ML estimates for materials that may not exist (not first-principles results)

Q: What does ML-r2SCAN+rVV10 give for 1L-GaSe in contact with PtTe?
A: The unrelaxed work of adhesion is 0.28 J m⁻².